# Properties predicted by machine learning for known or invented materials

| Formula | Space group | System | Theory | Remark | Result |
|---|---|---|---|---|---|
| monoclinic Sn2CaSr2N2 | P21/m | - | ML-r2SCAN | - | room-temperature resistivity 36.5 micro-ohm cm |
| Cu(111) deposited on β-silicon nitride-type Si3N4(0001) | - | - | ML-r2SCAN+rVV10 | this method failed a lab check | ideal work of separation 1.70 J/m^2 |
| BiCo2GaO5 | P21/c | (10-1) surface, from the bulk band edges | ML-HSE06 | - | IP 5.66 eV |
| BiSb | Pnma | - | ML-r2SCAN+rVV10 | - | E_f 0.02 eV per atom |
| CuPd(110) on LaInO3(100) (orthorhombic perovskite structure) | - | - | ML-r2SCAN+rVV10 | this method failed a lab check | ideal work of separation 1.56 J/m^2 |
| tetragonal GaIrSr | P4/nmm | - | ML-r2SCAN | - | direction-averaged coefficient of linear thermal expansion (CLTE) at 300 K 12.6 ×10⁻⁶ K⁻¹ |
| rhombohedral AlGaP2 | R3m | P_i defect | ML-r2SCAN with HSE06 band edges | further charges may be stable | acceptor ionization energy (0/-) 1.24 eV |
| triclinic WMg2Ba4TeO12(100) surface | P-1 | - | ML-r2SCAN+rVV10 | - | γ_surf 1.39 J/m^2 |
| Ra2SiS4 | Pnma | - | ML-r2SCAN | without LO-TO splitting | highest optical phonon frequency at Γ 549 1/cm |
| 4H-SiC–ZrxTi1−xO2 (x = 0.9) interface | - | - | ML-r2SCAN with hybrid band edges | a learned potential made the glass; this method failed a lab check | conduction band offset E_c(insulator) − E_c(semiconductor) 0.15 eV |
| orthorhombic PtCaGe(101) surface | Pnma | - | ML-r2SCAN+rVV10 | - | γ_surf 0.98 J/m^2 |
| tetragonal Cu2As(001) surface | P4/nmm | - | ML-BEEF-vdW, on RPBE's structures | - | H adsorption energy (BEEF-vdW) 0.46 eV |
| cubic PtPd2S4 | Fd-3m | - | ML-r2SCAN | without LO-TO splitting | highest optical phonon frequency at Γ 375 1/cm |
| hexagonal V8BPRu4Au2 | P-6m2 | - | ML-r2SCAN | - | bulk modulus B 221 GPa |
| HfTe5(010) [Cmcm]/PoO2(111) [Fm-3m] interface | - | - | ML-r2SCAN+rVV10 | this method failed a lab check | ideal work of separation 0.32 J/m^2 |
| Fe impurity in Pd at T = 700 K | - | - | ML-r2SCAN | - | ΔG_seg at grain boundaries -0.08 eV |